Q: What does ML-r2SCAN shifted to the HSE06 gap give for BaCu2S4Si (No. 23)?
A: The direct absorption coefficient at 589 nm is 0.0 per μm.

Task: estimate the ML-r2SCAN shifted to the HSE06 gap result for CsLi6NbO6 (R-3m).
Answer: direct absorption coefficient at 589 nm 0.0 per μm

Q: What does ML-r2SCAN+U shifted to the HSE06 gap give for B6Ba7MnO18 (No. 148)?
A: The direct absorption coefficient at 589 nm is 0.0 per μm.

Q: What does ML-r2SCAN+rVV10 shifted to the HSE06 gap give for TbS4BrCl3 (P-1)?
A: The direct absorption coefficient at 589 nm is 0.0 per μm.

Q: What does ML-r2SCAN+rVV10 shifted to the HSE06 gap give for Na2Ga2O3 (C2/m)?
A: The direct absorption coefficient at 589 nm is 0.0 per μm.

Q: What does ML-r2SCAN+U shifted to the HSE06 gap give for Cr3CsO8 (No. 12)?
A: The direct absorption coefficient at 589 nm is 0.0 per μm.

Task: estimate the ML-r2SCAN+rVV10 shifted to the HSE06 gap result for H6C5NO2 (No. 140).
Answer: direct absorption coefficient at 589 nm 0.0 per μm

Task: estimate the ML-r2SCAN+rVV10 shifted to the HSE06 gap result for AgF8GaGe2 (No. 2).
Answer: direct absorption coefficient at 589 nm 0.0 per μm

Q: What does ML-r2SCAN+rVV10 shifted to the HSE06 gap give for Zr2O3S3 (Pm)?
A: The direct absorption coefficient at 589 nm is 0.0 per μm.

Q: What does ML-r2SCAN+rVV10 shifted to the HSE06 gap give for SH4HCO2 (No. 7)?
A: The direct absorption coefficient at 589 nm is 0.0 per μm.

Task: estimate the ML-r2SCAN+rVV10 shifted to the HSE06 gap result for CeGdI2O2 (No. 5).
Answer: direct absorption coefficient at 589 nm 0.0 per μm

Task: estimate the ML-r2SCAN shifted to the HSE06 gap result for BaO6PdPt2 (No. 15).
Answer: direct absorption coefficient at 589 nm 0.4 per μm

Task: estimate the ML-r2SCAN shifted to the HSE06 gap result for CrLiO4Rb (No. 173).
Answer: direct absorption coefficient at 589 nm 0.0 per μm

Task: estimate the ML-r2SCAN shifted to the HSE06 gap result for Li2UZrN4 (I-4m2).
Answer: direct absorption coefficient at 589 nm 0.1 per μm

Q: What does ML-r2SCAN shifted to the HSE06 gap + SOC give for Na8Li4UBe3O12 (P1)?
A: The direct absorption coefficient at 589 nm is 0.0 per μm.

Task: estimate the ML-r2SCAN shifted to the HSE06 gap result for Ca3FeCuSi2O9 (R-3).
Answer: direct absorption coefficient at 589 nm 0.0 per μm

Task: estimate the ML-r2SCAN shifted to the HSE06 gap result for Na2HgO2 (Pnma).
Answer: direct absorption coefficient at 589 nm 0.0 per μm

Q: What does ML-r2SCAN+U shifted to the HSE06 gap give for AlF6FeTl (No. 5)?
A: The direct absorption coefficient at 589 nm is 0.0 per μm.

Task: estimate the ML-r2SCAN shifted to the HSE06 gap result for Ba6Ce3N14P4Sn2 (No. 38).
Answer: direct absorption coefficient at 589 nm 6.6 per μm

Q: What does ML-r2SCAN+rVV10 shifted to the HSE06 gap give for BiK2LaSe4 (No. 10)?
A: The direct absorption coefficient at 589 nm is 0.0 per μm.

Task: estimate the ML-r2SCAN shifted to the HSE06 gap result for CuMo2TaO8 (C2/c).
Answer: direct absorption coefficient at 589 nm 31.1 per μm

Task: estimate the ML-r2SCAN+rVV10 shifted to the HSE06 gap result for O6P2Te2U (No. 164).
Answer: direct absorption coefficient at 589 nm 0.3 per μm

Task: estimate the ML-r2SCAN shifted to the HSE06 gap + SOC result for Bi2InNa2P10RbSr11 (No. 11).
Answer: direct absorption coefficient at 589 nm 12.9 per μm

Task: estimate the ML-r2SCAN+U shifted to the HSE06 gap result for MnSiSnO6 (P42nm).
Answer: direct absorption coefficient at 589 nm 0.0 per μm